Estimates for ideal, clean interfaces

When orthorhombic Na2PtO2(001) with an orthorhombic BaZnF4(110) overlayer is calculated with ML-r2SCAN+rVV10, the work of interfacial separation is 1.07 J/m2. We ran ML-r2SCAN+rVV10 on orthorhombic Zr2Se(010) with a tetragonal WSi2(001) overlayer and found that its work of interfacial separation is 3.17 J/m2.